crystal, theory, n-type Schottky barrier [eV]
Rh(001) in contact with SnO2(110) (rutile type), ML-r2SCAN+rVV10 with HSE06 band edges, 0.10
Ta(110) in contact with In2O3(0001) (corundum structure), ML-r2SCAN+rVV10 with HSE06 band edges, -0.74
Pt3Sn(111) in contact with PbF2(111) (fluorite type), ML-r2SCAN+rVV10 with HSE06 band edges, 2.82
Pt(111) in contact with Li-ended LiAlO2(101) (γ-LiAlO2 type), ML-r2SCAN+rVV10 with HSE06 band edges, 3.63
Bi(0001) on B2O3(01−11) (trigonal boria structure), ML-r2SCAN+rVV10 with HSE06 band edges, 2.92
Ti(0001) in contact with WO3(001) (monoclinic tungsten trioxide type), ML-r2SCAN+rVV10 with HSE06 band edges, 0.05
Cr(110) on SrHfO3(001) (orthorhombic perovskite structure), ML-r2SCAN+rVV10 with HSE06 band edges, 1.26
TiN(001) in contact with MgWO4(010) (wolframite type), ML-r2SCAN+rVV10 with HSE06 band edges, 0.25
Ni(001) in contact with Ta2O5(100) (B-type pentoxide type), ML-r2SCAN+rVV10 with HSE06 band edges, 0.99
Ag(001) on KBr(001) (rock salt structure), ML-r2SCAN+rVV10 with HSE06 band edges, 2.16
AgMg(110) in contact with ZnO(11−20) (wurtzite type), ML-r2SCAN+rVV10 with HSE06 band edges, -0.05
Cr(110) on LiF(110) (rock salt structure), ML-r2SCAN+rVV10 with HSE06 band edges, 5.23
Tl(0001) in contact with ZnGa2O4(001) (spinel type), ML-r2SCAN+rVV10 with HSE06 band edges, 0.70
Pb(111) in contact with LiYF4(101) (scheelite type), ML-r2SCAN+rVV10 with HSE06 band edges, 3.83
Cu(111) on CaMoO4(001) (scheelite structure), ML-r2SCAN+rVV10 with HSE06 band edges, 0.60
Ir(111) in contact with YPO4(100) (zircon type), ML-r2SCAN+rVV10 with HSE06 band edges, 4.24
Ta(110) in contact with Ga2O3(11−20) (corundum structure), ML-r2SCAN+rVV10 with HSE06 band edges, 0.28
Pd(001) in contact with LiF(110) (rock salt type), ML-r2SCAN+rVV10 with HSE06 band edges, 6.37
Ga(010) in contact with LaGaO3(100) (orthorhombic perovskite type), ML-r2SCAN+rVV10 with HSE06 band edges, 1.73
Sb(0001) in contact with BN(110) (zinc blende structure), ML-r2SCAN+rVV10 with HSE06 band edges, 2.41
Na(110) in contact with ZnO(10−10) (wurtzite type), ML-r2SCAN+rVV10 with HSE06 band edges, -0.38
Pt(001) in contact with YF3(001) (β-YF3 type), ML-r2SCAN+rVV10 with HSE06 band edges, 5.38
Re(0001) in contact with BaO-ended BaTiO3(001) (cubic perovskite type), ML-r2SCAN+rVV10 with HSE06 band edges, 1.98
Ir(111) in contact with Sr-ended SrHfO3(010) (orthorhombic perovskite type), ML-r2SCAN+rVV10 with HSE06 band edges, 2.98